Neural-network predictions for materials that may not exist (not first-principles results)

compound & space group & case & theory & remark & result \\
\hline
amorphous Al70Nb30 oxide & - & - & ML-r2SCAN+rVV10 & a learned potential made the glass & mass density 3.8 g/cm^3 \\
Hf$_4$Ta$_3$ (30$\bar{3}$1) surface & P6/mmm & - & ML-r2SCAN & - & work function φ 3.7 eV \\
NiW on amorphous Al2O3 & - & - & ML-r2SCAN & a learned potential made the glass & unrelaxed work of separation 1.9 J/m2 \\
CsHf$_2$Si$_{17}$ & Fd$\bar{3}$m & - & ML-r2SCAN & - & shear modulus μ 60 GPa \\
amorphous Si$_{0.67}$P$_{0.21}$Al$_{0.12}$O$_{2.045}$ & - & - & ML-r2SCAN+rVV10 & a learned potential made the glass & ΔE$_f$ -2.8 eV atom⁻¹ \\
Sr$_2$CuO$_2$I & R$\bar{3}$m & chlorine-for-oxygen substitution (Cl$_{\mathrm{O}}$), under the most favorable growth conditions for the defect & ML-r2SCAN with HSE06 band edges & further charges may be stable & defect formation energy E^f for a mid-gap Fermi level 2.3 eV \\
Cu5RuO4 & P21/m & (10-1) surface & ML-r2SCAN & - & CH$_3$ adsorption energy using the regularized-restored SCAN (r²SCAN) functional 0.4 eV \\
BiPO$_4$ (bismuth(III) phosphate) & P2$_1$/c & - & ML-HSE06 & - & high-frequency relative permittivity 4.0 \\
Al(110)/SnO monolayer junction & - & - & ML-r2SCAN+rVV10 & - & unrelaxed work of separation W$_{sep}$ 0.6 J/m2 \\
RbUCd2TeAuSe4 & P-1 & - & ML-r2SCAN+rVV10 & - & shear modulus μ 11 GPa \\
Rb2Pt(CO)4 & Imma & - & ML-r2SCAN & - & ΔH$_f$ -1.1 eV atom⁻¹ \\
amorphous AlLaO$_x$N$_y$ (Al:La = 71:29, O:N = 65:35) & - & - & ML-r2SCAN+rVV10 & a learned potential made the glass & E 125 GPa \\
Mg on CdSe(0001) & - & - & ML-r2SCAN & - & interfacial energy σ -1.3 J/m2 \\
BaCrHfO6 & P-421m & - & ML-r2SCAN & - & high-frequency relative permittivity 4.1 \\
amorphous Ge$_{0.13}$Te$_{0.15}$Se$_{0.72}$ & - & - & ML-r2SCAN+rVV10 & a learned potential made the glass & ΔE$_f$ 0.0 eV atom⁻¹ \\
Mg$_4$In$_4$AgPd$_3$Pt$_4$ (10$\bar{1}$1) surface & R$\bar{3}$m & - & ML-r2SCAN & - & work function φ 4.0 eV \\